| Compound | Space group | Method | Bandwidth of hyperbolic dispersion [eV] |
|---|---|---|---|
| CuTe (copper telluride) | C2/m | ML-r2SCAN+rVV10 | 0.428 |
| intermetallic Y$_{2}$IrSn | P2$_{1}$/m | ML-r²SCAN | 0.000 |
| SrRh$_{3}$H$_{6}$ (strontium rhodium hydride) | R32 | ML-r²SCAN | 0.000 |
| IrZnSn2 | Cmcm | ML-r²SCAN | 0.000 |
| intermetallic RhV$_{3}$ | P-31m | ML-r²SCAN | 0.000 |
| intermetallic MgPt$_{2}$Cu | I4/mmm | ML-r²SCAN | 0.000 |
| intermetallic Nb$_{2}$Mo$_{4}$Ga$_{5}$ | Ibam | ML-r²SCAN | 0.000 |
| intermetallic Ba$_{2}$MgRh | R3m | ML-r2SCAN+rVV10 | 0.000 |
| Ca2TlGa3 | P63/mmc | ML-r²SCAN | 0.000 |
| Ba2TaP4O9 | P4/mmm | ML-r²SCAN | 0.997 |
| V6MoIr | Amm2 | ML-r²SCAN | 0.000 |
| Li4Sc3Ge4 | Immm | ML-r²SCAN | 0.000 |
| Pr$_{5}$Al$_{4}$Si$_{2}$B$_{4}$ | Pm | ML-r²SCAN | 0.000 |
| Sc3IrB7 | Cmcm | ML-r²SCAN | 0.000 |
| Ca2AgZn3 | Fmmm | ML-r²SCAN | 0.000 |
| La2ZnCuAs4Pt2 | P4/nmm | ML-r²SCAN | 0.000 |
| MnIrPtIn | I-4m2 | ML-r²SCAN | 0.000 |
| LaRhAl3 | I4mm | ML-r²SCAN | 0.000 |
| OsPt2Al3 | P4/mmm | ML-r²SCAN | 0.000 |
| SrLa$_{2}$Al$_{6}$Ge$_{3}$ (strontium lanthanum aluminum germanide) | Cmmm | ML-r²SCAN | 0.000 |
| HfTaAg2Ge4 | P4mm | ML-r²SCAN | 0.000 |
| intermetallic SrRh$_{2}$Ga$_{3}$ | Cmcm | ML-r²SCAN | 0.000 |
| intermetallic CaPd$_{2}$Al | Cmcm | ML-r²SCAN | 0.000 |
| Zn5Ni3 | Cmmm | ML-r²SCAN | 0.000 |
| intermetallic MoTc$_{2}$ | P6$_{3}$/mmc | ML-r²SCAN | 0.000 |
| intermetallic Mg$_{2}$RhPdIn$_{2}$ | P-4m2 | ML-r²SCAN | 0.000 |
| intermetallic CuAlSn$_{2}$ | Cmmm | ML-r²SCAN | 0.000 |
| RhNi$_{2}$Ge$_{2}$ (rhodium nickel germanide) | I4/mmm | ML-r²SCAN | 0.000 |
| Hf$_{6}$Sn$_{8}$P$_{3}$Au$_{16}$ | I-4m2 | ML-r²SCAN | 0.000 |
| Sc3Nb9B3P2C7 | Pbcm | ML-r²SCAN | 0.000 |
| La$_{3}$In$_{9}$CuF (lanthanum indium copper fluoride) | Immm | ML-r²SCAN | 0.000 |
| Mg$_{5}$Co$_{24}$BPPd$_{6}$ | P-1 | ML-r²SCAN | 0.000 |